Surrogate-model predictions

hexagonal Ru(10-10) grown on cubic LiH(100) | estimated r²SCAN+rVV10 (remark: this method failed a lab check: work of separation) | work of separation: 2.01 J/m²
cubic Ag(100) grown on orthorhombic GaO<sub>2</sub>H(100) | estimated r²SCAN+rVV10 (remark: this method failed a lab check: work of separation) | work of separation: 0.57 J/m²
Pa-3 PtP2(100) on Fm-3m CoO(100) | estimated r²SCAN+rVV10 | work of separation: 1.02 J/m²
rhombohedral CsGeI<sub>3</sub>(11-20) grown on cubic NaCl(100) | estimated r²SCAN+rVV10 | work of separation: 0.14 J/m²